Properties predicted by machine learning for materials that may not exist (not calculations).

RhTi2Ga4 [I4/mmm], Ga migration by the interstitial mechanism, path: the easiest by ML-r2SCAN on a learned potential's paths → E<sub>m</sub> 0.40 eV
Be<sub>6</sub>PdSe<sub>8</sub> [Fm-3m, no. 225], Be vacancy diffusion, ion charge: 2, path: the easiest by ML-r2SCAN on a learned potential's paths → E<sub>m</sub> 0.99 eV
BeSe (beryllium selenide) [F-43m, no. 216], Be diffusing interstitially, ion charge: 2, path: the easiest by ML-r2SCAN on a learned potential's paths → E<sub>m</sub> 0.55 eV
C4H6MnO6 [P212121], H migration by the vacancy mechanism, charge: 2, path: the easiest by ML-HSE06 on a learned potential's paths → E<sub>m</sub> 0.64 eV
K<sub>3</sub>TaTeSe<sub>3</sub> [R3m, no. 160], K diffusing interstitially, ion charge: 1, path: the easiest by ML-HSE06 on a learned potential's paths → E<sub>m</sub> 0.15 eV
La<sub>2</sub>WO<sub>5</sub>(O<sub>2</sub>) [P2<sub>1</sub>2<sub>1</sub>2<sub>1</sub>, no. 19], La vacancy diffusion, ion charge: 2, path: the easiest by ML-r2SCAN on a learned potential's paths → E<sub>m</sub> 1.82 eV
Na6B4SeS7 [R3c], B migration by the vacancy mechanism, charge: 2, path: the easiest by ML-HSE06 on a learned potential's paths → E<sub>m</sub> 0.87 eV
MgS (magnesium sulphide) [P6<sub>3</sub>mc, no. 186], Mg vacancy diffusion, ion charge: 2, path: the easiest by ML-r2SCAN+rVV10 on a learned potential's paths → E<sub>m</sub> 0.79 eV
ordered BeTe<sub>0.75</sub>S<sub>0.25</sub> [P-43m, no. 215], Be diffusing interstitially, ion charge: 2, path: the easiest by ML-HSE06 on a learned potential's paths → E<sub>m</sub> 0.47 eV
ThP2O7 [Cmcm], O migration by the interstitial mechanism, charge: 2, path: the easiest by ML-HSE06 on a learned potential's paths → E<sub>m</sub> 0.81 eV
CaGa2Ge2O8 [C2/c], Ga migration by the vacancy mechanism, charge: 3, path: the easiest by ML-r2SCAN on a learned potential's paths → E<sub>m</sub> 1.36 eV
Hf<sub>9</sub>Ge<sub>6</sub>Pd<sub>5</sub>O<sub>40</sub> [P-1, no. 2], O vacancy diffusion, ion charge: -2, path: the easiest by ML-HSE06 on a learned potential's paths → E<sub>m</sub> 1.30 eV
MgAl2SnN4 [I-42m], Mg migration by the interstitial mechanism, charge: 2, path: the easiest by ML-r2SCAN on a learned potential's paths → E<sub>m</sub> 2.06 eV
ZnAl<sub>2</sub>GeSe<sub>6</sub> [Fdd2, no. 43], Al diffusing interstitially, ion charge: 3, path: the easiest by ML-r2SCAN on a learned potential's paths → E<sub>m</sub> 0.90 eV
HfSi (hafnium monosilicide) [Cmcm, no. 63], Si vacancy diffusion, path: the easiest by ML-r2SCAN on a learned potential's paths → E<sub>m</sub> 0.74 eV
Zr8GeSi7 [P-1], Si migration by the vacancy mechanism, path: the easiest by ML-r2SCAN on a learned potential's paths → E<sub>m</sub> 1.14 eV
SrV6O11 [Ama2], O migration by the vacancy mechanism, charge: -2, path: the easiest by ML-HSE06 on a learned potential's paths → E<sub>m</sub> 0.66 eV
Ca<sub>4</sub>AuSb<sub>3</sub> [C2/m, no. 12], Sb diffusing interstitially, ion charge: 2, path: the easiest by ML-HSE06 on a learned potential's paths → E<sub>m</sub> 0.57 eV
ordered Zr<sub>0.25</sub>Hf<sub>0.75</sub>N [Pm-3m, no. 221], N vacancy diffusion, path: the easiest by ML-r2SCAN on a learned potential's paths → E<sub>m</sub> 2.79 eV
Ni2BeSi [Pmn21], Ni migration by the vacancy mechanism, path: the easiest by ML-r2SCAN on a learned potential's paths → E<sub>m</sub> 1.39 eV
ordered In<sub>0.5</sub>Al<sub>0.5</sub>Sb [P-4m2, no. 115], Al vacancy diffusion, ion charge: 3, path: the easiest by ML-r2SCAN+rVV10 on a learned potential's paths → E<sub>m</sub> 1.80 eV
GdIn<sub>3</sub>Se<sub>6</sub> [P2<sub>1</sub>/m, no. 11], Se diffusing interstitially, path: the easiest by ML-r2SCAN+rVV10 on a learned potential's paths → E<sub>m</sub> 0.38 eV
ordered MnZr<sub>0.25</sub>Ti<sub>0.75</sub>O<sub>3</sub> [P2<sub>1</sub>/c, no. 14], O vacancy diffusion, ion charge: -2, path: the easiest by ML-HSE06 on a learned potential's paths → E<sub>m</sub> 0.63 eV
Pr2O3 [R-3c], O migration by the interstitial mechanism, path: the easiest by ML-HSE06 on a learned potential's paths → E<sub>m</sub> 1.24 eV
Eu<sub>4</sub>OI<sub>6</sub> [P6<sub>3</sub>mc, no. 186], I vacancy diffusion, ion charge: -1, path: the easiest by ML-HSE06 on a learned potential's paths → E<sub>m</sub> 0.53 eV
Bi<sub>2</sub>Se<sub>3</sub> (bismuth(III) selenide) [Pnma, no. 62], Se vacancy diffusion, ion charge: -2, path: the easiest by ML-r2SCAN+rVV10 on a learned potential's paths → E<sub>m</sub> 0.68 eV
CsAs<sub>4</sub>O<sub>6</sub>I [P6/mmm, no. 191], Cs diffusing interstitially, ion charge: 2, path: the easiest by ML-HSE06 on a learned potential's paths → E<sub>m</sub> 0.44 eV
Sr5P8 [C2/m], Sr migration by the vacancy mechanism, charge: 2, path: the easiest by ML-r2SCAN+rVV10 on a learned potential's paths → E<sub>m</sub> 1.48 eV
Mg2Al2Ti5O15 [C2/m], Al migration by the vacancy mechanism, charge: 2, path: the easiest by ML-HSE06 on a learned potential's paths → E<sub>m</sub> 1.55 eV
InB<sub>3</sub>P<sub>4</sub> [P-43m, no. 215], B diffusing interstitially, ion charge: 3, path: the easiest by ML-HSE06 on a learned potential's paths → E<sub>m</sub> 1.15 eV
W3GaN2 [P63/mmc], W migration by the vacancy mechanism, path: the easiest by ML-r2SCAN on a learned potential's paths → E<sub>m</sub> 2.93 eV